Machine-learning estimates, not calculations

* diamond cubic Si [Fd-3m], interstitial Mn next to interstitial Ni: ML-estimated hybrid DFT (HSE06) association energy (isolated defects minus complex) for (Mnᵢ-Niᵢ) (q = +2) formed from Mnᵢ (q = +2) + Niᵢ (q = 0) 0.22 eV
* wurtzite AlN [P6₃mc, No. 186], As incorporated on the N sublattice paired with C incorporated on the Al sublattice: estimated hybrid DFT (HSE06) (remark: shallow levels aren't counted) charge-state transition level (−3/−2) referenced to the VBM 5.02 eV
* 4H-SiC [P63mc], Sc on Si's site next to interstitial K: ML-hybrid DFT (HSE06) association energy (isolated defects minus complex) for neutral pair from neutral constituents 3.48 eV
* monoclinic O₂Zr [P2₁/c, No. 14], Al incorporated on the Zr sublattice paired with B incorporated on the Zr sublattice: ML-hybrid DFT (HSE06) association energy (isolated defects minus complex) for neutral pair from neutral constituents 1.39 eV
* monoclinic HfO₂ [P2₁/c, No. 14], interstitial Fe diffusion, 3+ charge state: estimated DFT (r2SCAN) migration barrier 3.33 eV